GaAsSb (Sb fraction 0.25)/Hg₀.₃₁₂₅Cd₀.₅Mg₀.₁₈₇₅S₀.₈₇₅Se₀.₁₂₅ interface on InP(001)
functional: ML-HSE06 + spin-orbit coupling
remark: this method failed a lab check
hole barrier from the first layer into the second layer: 1.41 eV